{"compound": "HfSc2RuCu2Sn3", "space_group": "Amm2", "method": "ML-r²SCAN", "N(EF) [per eV per atom]": 0.588}